Estimates, from a fitted model

compound | ML-estimated mean atomic volume [Å³]
HoLiSe2: 23.1
Ca0.8La0.2B6: 10.20
Ag2K2SeCl4O2: 23.4
Ba4Sb3HO: 31.9
WTlCs2F6: 20.8
Ba6Al4Sb3P3O27: 14.01
Y4GaAsS9: 21.3
PtZnCl: 19.57
Cd2YbAs2: 23.9
Rb3Ca3AlP4: 29.0
K3BAs2: 31.4
tetragonal RuMnInSrO6 [I4/mcm, No. 140]: 12.04
Sn5Ru13: 15.24
Be3BiN: 12.17
TbCaO3: 13.84
Pd3GdS4: 18.39
Te2S3H5NiC8: 15.65
Er2TiO4: 13.13
DyLi3Cl6: 21.5
AgVRb2Te4: 36.0
LuAg0.8Na0.2Cu4: 14.98
Mo3KTe3: 26.5
CoRuIrSn: 14.56
ScTi2Ge2: 17.36
GdCsAs4O12: 15.68
monoclinic Zn3SeO6 [C2/c, No. 15]: 12.23
Ga0.98La0.02N: 11.68
Os2Ho2O7: 12.00
Ce3Al0.9In0.1N0.95: 24.5
Au4La5I4: 31.2
Cu3V2Lu4O14: 12.36
Co4Zr5La15Ge18: 23.1